ML-RPBE gives the Al4P15Ta (110) surface (P4/mmm, no. 123) an adsorption energy of OH by RPBE of -0.6 eV.
ML-HSEsol gives Cd3MgP8Zr4 (C2, no. 5) a predicted band gap of 0.1 eV.
ML-DFT-r2SCAN predicts that Ca4La9Mg3Zn2Ag6 (P-6m2) has a predicted band gap of 0.0 eV.
ML-DFT-r2SCAN predicts that crystalline W3Ir on a-HfO2, interfacial oxygen 2 nm⁻² (remark: a learned potential made the glass; this method failed a lab check) has an effective work function of 4.3 eV.
ML-DFT-r2SCAN gives amorphous (ZnO)0.591(P2O5)0.151(Ga2O3)0.107(SiO2)0.151 (remark: a learned potential made the glass) a static dielectric constant of 8.
ML-r²SCAN+rVV10 gives a NbSe2 contact to 1L-BiOBr a unrelaxed work of separation of 0.2 J/m².
ML-r²SCAN+rVV10 gives CaMgSe2 (R3m, no. 160) (temperature: 300) a mean lattice thermal conductivity with one isotope of each element at 300 K by the Boltzmann equation in r2SCAN of 5 W/(m K).
ML-DFT-r2SCAN predicts that crystalline CrNbN2 on a-Al2O3, interfacial oxygen 7 nm⁻² (remark: a learned potential made the glass; this method failed a lab check) has an effective work function of 5.9 eV.
ML-DFT-r2SCAN gives CsEuP4O12 (P21/c) a hole mass of 33 m_e.
ML-r²SCAN+U gives Ag2CrO4P (P-3m1, no. 164) a predicted band gap of 1.4 eV.
ML-DFT-r2SCAN predicts that Y2Al15Zn23Pd (Immm) has an energy of formation of -0.1 eV per atom.
ML-DFT-r2SCAN predicts that IrPt9Ti2 (P4/mmm, no. 123) has an energy of formation of -0.6 eV per atom.
ML-DFT-HSE06 predicts that the (120) surface of CsTl2F7 (Cmmm) (from the bulk band edges) has an ionization potential of 10.1 eV.
ML-r²SCAN+rVV10 predicts that Fm-3m Pb(100) on Pm-3m LuMg(100) (remark: this method failed a lab check) has a work of separation of 2.2 J/m².
ML-DFT-r2SCAN gives HfNi2 (Fd-3m, no. 227) a predicted band gap of 0.0 eV.
ML-RPBE gives the BaSi2 (100) surface (Cmmm, no. 65) an adsorption energy of O by RPBE of -1.3 eV.
ML-DFT-HSE06 predicts that the point defect O_i in B18N16O7Ti2 (P-3, no. 147) (remark: further charges may be stable) has a transition level above valence band (+1/0) of 0.2 eV.
ML-DFT-r2SCAN predicts that Al3Mo on a-SiO2 (remark: a learned potential made the glass; this method failed a lab check) has an effective work function of 4.0 eV.
ML-r²SCAN with HSE06 band edges predicts that H-terminated diamond(100) contacted by Be (remark: this method failed a lab check) has an electron barrier of 4.9 eV.
ML-r²SCAN with HSE06 band edges gives InGaAs2(110) contacted by Pt2Ga3 (remark: this method failed a lab check) an electron barrier of 0.0 eV.
ML-DFT-r2SCAN predicts that Ge8NbO56V15 (R3, no. 146) has a shear modulus of 43 GPa.
ML-r²SCAN, from the Fermi surface gives Ga5Ge3Se (P-3m1) a mean plasma frequency of 2.1 eV.
ML-r²SCAN+rVV10 predicts that a ZrSiTe contact to 1L-PtSe2 has a unrelaxed work of separation of 0.3 J/m².
ML-r²SCAN, quasi-harmonic to first order predicts that BC3V6 (P2_1/m, no. 11) has a mean linear thermal expansion at 300 K by r2SCAN of 6 10⁻⁶/K.